Formula  Space group  Functional  Imaginary dielectric function ε_2 (interband only) at 0.5 eV
GdZn2  Imma  ML-r²SCAN  65
Sc6AuGa3  P21/m, No. 11  ML-r²SCAN  58
Ca3Mn7Cu4  C2/m  ML-r²SCAN  66
BaSrAgGa  R3m, No. 160  ML-r²SCAN+rVV10  57
CaSrPdIn  R3m  ML-r²SCAN+rVV10  63
Hf3Ta15Fe2Co2  P-62m, No. 189  ML-r²SCAN  98
Cr3Fe6CoGe2  R-3m  ML-r²SCAN  65
La2Bi3CuSn4  P-4m2, No. 115  ML-r²SCAN  80
Mg7Ti9Zn22PdPt  R-3m, No. 166  ML-r²SCAN  74
Ta4Ir5Al  Pmmm, No. 47  ML-r²SCAN  63
GdRh3  P63/mmc  ML-r²SCAN  82
BaScZnP  P4/nmm, No. 129  ML-r²SCAN+rVV10  36.6
Ce2YN3  Immm, No. 71  ML-r²SCAN  22.1
YGaCu10  Pmmm, No. 47  ML-r²SCAN  125
ScMg5Ga2  Immm, No. 71  ML-r²SCAN+rVV10  52
Cu2SAl  P63/mmc, No. 194  ML-r²SCAN  12.0